This document contains no calculations or measurements, only machine-learned estimates of what each named method would give. Some random noise has been added.

The surrogate HSE06 functional places the binding energy for Mn at a site normally held by Si with one W atom in place of a host Si atom as its nearest neighbour in silicon (remark: all defects neutral) at about 1.9 eV.
Note that the surrogate HSE06 neutral-pair binding energy (positive when the pair is more stable than its separate neutral parts) for Ta on the Ge sublattice paired with the Zr-on-Si substitution at nearest-neighbour distance in SiGe, ordered as zinc blende (the real alloy is random) is 2.08 eV.
The surrogate HSE06 value of the binding energy (neutral pair relative to its separate neutral parts, positive if bound) for Pt at an interstitial site and the Cu interstitial side by side in silicon is about 0.7 eV.
Surrogate HSE06 defect binding energy (pair and separate parts all uncharged, positive means bound) for Sb on the Si sublattice paired with the Nb interstitial at nearest-neighbour distance in SiGe, ordered as zinc blende (the real alloy is random): about 0.41 eV.
The pairing energy (isolated neutral defects minus neutral pair, positive if bound) for the Li-on-Ge substitution as a nearest neighbour of In on the Ge sublattice in germanium, according to surrogate HSE06, is 0.97 eV.
Surrogate HSE06 neutral-pair binding energy for the nearest-neighbour configuration of Na occupying one Ge site and an interstitial S atom in SiGe (F-43m): about 3.1 eV.
The surrogate HSE06 prediction for the pair binding energy (neutral charge states, negative if unbound) of one B atom in an interstitial position with substitutional Fe on the Si site as its nearest neighbour in SiGe, ordered as zinc blende (the real alloy is random) is 3.1 eV.
With the surrogate HSE06 functional, the binding energy for Na on the Si sublattice in the first coordination shell of one vanadium atom in an interstitial position in silicon (remark: all defects neutral) works out to 2.50 eV.
Surrogate HSE06 neutral-pair binding energy for Na at an interstitial site immediately neighbouring the Au_Si substitutional defect in SiGe: about 1.4 eV.
Note on Be substituting for Si next to La occupying one Ge site in SiGe (F-43m): neutral-pair binding energy with surrogate HSE06 is 1.8 eV.
In surrogate HSE06, the capture energy (drop in energy on adding one neutral interstitial to the neutral cluster) associated with the defect in silicon made by adding the Cr_i defect to a complex of one vacancy and four As on adjoining lattice sites is 1.4 eV.
Applied to interstitial Al in the first coordination shell of O substituting for Si in Si (Fd-3m), surrogate HSE06 gives the binding energy (separated minus paired, all defects neutral) as 3.9 eV.
